Machine-learning estimates for possibly hypothetical materials (not first-principles results).

Mg3CdTe4 (space group P-43m), In on Cd's site by ML-HSE06 (remark: further charges may be stable) → E(1+/0) - E$_{VBM}$ 2.37 eV
ScOCl (space group Pmmn), Se on Cl's site by ML-HSE06 (remark: further charges may be stable) → E(1+/0) - E$_{VBM}$ 2.05 eV
trigonal Ca$_{3}$SeS$_{2}$ (space group P$\bar{3}$m1), Se$_{\mathrm{i}}$ defect by ML-r2SCAN with HSE06 band edges (remark: further charges may be stable) → E(1+/0) - E$_{VBM}$ 0.44 eV
orthorhombic aluminum tetraoxycarbide (space group Cmc2$_{1}$), B$_{\mathrm{C}}$ defect by ML-HSE06 (remark: further charges may be stable) → E(1+/0) - E$_{VBM}$ 1.21 eV
monoclinic C$_{11}$H$_{13}$N$_{5}$O$_{4}$ (space group P2$_{1}$), P$_{\mathrm{C}}$ defect by ML-HSE06 (remark: further charges may be stable) → E(1+/0) - E$_{VBM}$ 1.56 eV
trigonal MgSi$_{5}$C$_{5}$ (space group P3m1), C$_{\mathrm{i}}$ defect by ML-r2SCAN with HSE06 band edges (remark: further charges may be stable) → E(1+/0) - E$_{VBM}$ 1.07 eV
tetragonal In$_{4}$SnSe$_{8}$ (space group I$\bar{4}$), Se$_{\mathrm{Sn}}$ defect by ML-r2SCAN+rVV10 with HSE06 band edges (remark: further charges may be stable) → E(1+/0) - E$_{VBM}$ 0.43 eV
orthorhombic magnesium diselenite (space group Pbcn), V$_{\mathrm{O}}$ defect by ML-r2SCAN with HSE06 band edges (remark: further charges may be stable) → E(1+/0) - E$_{VBM}$ 1.59 eV
hexagonal Ba$_{3}$(BSe$_{3}$)As (space group P6$_{3}$/mmc), Se$_{\mathrm{As}}$ defect by ML-r2SCAN with HSE06 band edges (remark: further charges may be stable) → E(1+/0) - E$_{VBM}$ 1.68 eV
Cs2Te3 (space group Cmc21), W on Te's site by ML-HSE06 (remark: further charges may be stable) → E(1+/0) - E$_{VBM}$ 0.65 eV
tetragonal SrCaSe$_{2}$ (space group P4/nmm), La$_{\mathrm{Ca}}$ defect by ML-HSE06 (remark: further charges may be stable) → E(1+/0) - E$_{VBM}$ 2.97 eV
ZnSnN2 (space group I-42d), interstitial H by ML-DD-RSH-CAM (remark: further charges may be stable) → E(1+/0) - E$_{VBM}$ 1.24 eV
X1-yttrium monosilicate, Zr$_{\mathrm{Y}}$ defect by ML-r2SCAN with HSE06 band edges (remark: further charges may be stable) → E(1+/0) - E$_{VBM}$ 5.24 eV
double perovskite Ba$_{2}$InSbO$_{6}$, H$_{\mathrm{i}}$ defect by ML-r2SCAN with HSE06 band edges (remark: further charges may be stable) → E(1+/0) - E$_{VBM}$ 2.58 eV
tetragonal strontium stannate (space group I4/mcm), H$_{\mathrm{i}}$ defect by ML-r2SCAN with HSE06 band edges (remark: further charges may be stable) → E(1+/0) - E$_{VBM}$ 3.47 eV
monoclinic C$_{6}$H$_{9}$ClINO (space group P2$_{1}$/c), I$_{\mathrm{Cl}}$ defect by ML-r2SCAN with HSE06 band edges (remark: further charges may be stable) → E(1+/0) - E$_{VBM}$ 0.54 eV
cubic MgRh$_{2}$Se$_{4}$ (space group Fd$\bar{3}$m), Rh$_{\mathrm{i}}$ defect by ML-HSE06 (remark: further charges may be stable) → E(1+/0) - E$_{VBM}$ 0.78 eV
orthorhombic NdPS (space group Pnma), Cl$_{\mathrm{S}}$ defect by ML-DD-RSH-CAM (remark: further charges may be stable; 4f levels left out) → E(1+/0) - E$_{VBM}$ 0.73 eV
La2OCl4 (space group P21/m), Zr on Cl's site by ML-HSE06 (remark: further charges may be stable) → E(1+/0) - E$_{VBM}$ 3.69 eV
monoclinic niobium oxynitride (space group P2$_{1}$/c), V$_{\mathrm{O}}$ defect by ML-HSE06 (remark: further charges may be stable) → E(1+/0) - E$_{VBM}$ 2.43 eV
monoclinic hafnium dioxide (space group P2$_{1}$/c), vanadium incorporated on the Hf sublattice by ML-PBE0 (remark: further charges may be stable) → E(1+/0) - E$_{VBM}$ 1.57 eV
monoclinic Cu$_{10}$Te$_{4}$S$_{13}$ (space group Cm), Ni$_{\mathrm{Cu}}$ defect by ML-HSE06 (remark: further charges may be stable) → E(1+/0) - E$_{VBM}$ 0.46 eV
orthorhombic barium indate, F$_{\mathrm{O}}$ defect by ML-HSE06 (remark: further charges may be stable) → E(1+/0) - E$_{VBM}$ 2.15 eV
stannite-type Cu$_{2}$CdSnTe$_{4}$, In$_{\mathrm{Cd}}$ defect by ML-DD-RSH-CAM (remark: further charges may be stable) → E(1+/0) - E$_{VBM}$ 0.83 eV